# Estimates from a network trained on simulations for known or invented materials (not simulated directly)

When melt-quenched amorphous As24S76 is calculated with ML-r2SCAN+D3 (remark: a learned potential made the glass), the formation energy is 0.00 eV/atom.